Task: estimate the ML-hybrid DFT (HSE06) result for NbHf<sub>2</sub>Cs<sub>3</sub>C<sub>18</sub> [No. 47].
Answer: predicted band gap 0.0 eV

Q: What does ML-hybrid DFT (HSE06) give for samarium hydroxide sulfate [No. 14] (remark: 4f levels left out)?
A: The predicted band gap is 7.5 eV.

Q: What does ML-hybrid DFT (HSE06) give for LaScP<sub>2</sub>O<sub>8</sub> [No. 164]?
A: The predicted band gap is 5.7 eV.

Q: What does ML-hybrid DFT (HSE06) give for Mn<sub>2</sub>OF<sub>3</sub> [No. 63]?
A: The predicted band gap is 1.2 eV.

Q: What does ML-hybrid DFT (HSE06) give for MnSc<sub>3</sub>Se<sub>2</sub> [No. 12]?
A: The predicted band gap is 0.0 eV.

Q: What does ML-hybrid DFT (HSE06) give for AgLaSe<sub>2</sub> [No. 156]?
A: The predicted band gap is 2.6 eV.

Task: estimate the ML-hybrid DFT (HSE06) result for Al2Cu2Pd4Pt3 [P1].
Answer: predicted band gap 0.0 eV

Task: estimate the ML-hybrid DFT (HSE06) result for Ga7P7H3Cl3 [P21].
Answer: predicted band gap 2.8 eV

Task: estimate the ML-hybrid DFT (HSE06) result for C<sub>22</sub>H<sub>28</sub>I<sub>2</sub>N<sub>4</sub>Ni [No. 2].
Answer: predicted band gap 3.5 eV

Task: estimate the ML-hybrid DFT (HSE06) result for Zn3NiTi2O9 [P3c1].
Answer: predicted band gap 2.3 eV

Task: estimate the ML-hybrid DFT (HSE06) result for RuK<sub>3</sub>O<sub>3</sub> [No. 63].
Answer: predicted band gap 2.6 eV

Task: estimate the ML-hybrid DFT (HSE06) result for CaZn(CN2)2 [I212121].
Answer: predicted band gap 4.7 eV

Q: What does ML-hybrid DFT (HSE06) give for RbAs [No. 19]?
A: The predicted band gap is 1.3 eV.

Q: What does ML-hybrid DFT (HSE06) give for Sc7B10S2 [Cmc21]?
A: The predicted band gap is 0.0 eV.

Task: estimate the ML-hybrid DFT (HSE06) result for Cu<sub>6</sub>Cs<sub>4</sub>S<sub>5</sub> [No. 157].
Answer: predicted band gap 2.9 eV

Task: estimate the ML-hybrid DFT (HSE06) result for LiInB<sub>2</sub>F<sub>8</sub> [No. 147].
Answer: predicted band gap 6.2 eV

Q: What does ML-GW (G0W0 from r2SCAN) give for CdNa<sub>2</sub>GeSeS<sub>3</sub> [No. 6]?
A: The predicted band gap is 3.6 eV.

Task: estimate the ML-hybrid DFT (HSE06) result for Cr2SeSI2 [P21/m].
Answer: predicted band gap 1.1 eV

Task: estimate the ML-hybrid DFT (HSE06) result for NaGaTe₂ [Pna2₁, #33].
Answer: predicted band gap 2.4 eV

Task: estimate the ML-hybrid DFT (HSE06) result for PdCa<sub>2</sub>PH [No. 11].
Answer: predicted band gap 0.3 eV

Task: estimate the ML-hybrid DFT (HSE06) result for AuAgIn<sub>2</sub>Fr<sub>2</sub>O<sub>4</sub> [No. 66].
Answer: predicted band gap 2.4 eV

Task: estimate the ML-hybrid DFT (HSE06) result for GeMoO5 [P-31m].
Answer: predicted band gap 2.8 eV

Task: estimate the ML-hybrid DFT (HSE06) result for Ni<sub>6</sub>V<sub>2</sub>PoTe<sub>9</sub>Se<sub>4</sub> [No. 49].
Answer: predicted band gap 0.0 eV

Q: What does ML-hybrid DFT (HSE06) give for IrRbSe<sub>2</sub> [No. 166]?
A: The predicted band gap is 1.8 eV.